Predictions of a model fitted to DFT for materials that may not exist (not first-principles results)

1. Ga1 Pd2 Sn3 in I4̄2d, #122: ML-r²SCAN estimated VBM–CBM gap 0.0 eV
2. silicon strontium tantalum oxide glass (Si₀.₇₂Sr₀.₂Ta₀.₀₈O₁.₈₄): an ML model of a learned potential density ρ 3.2 g/cm3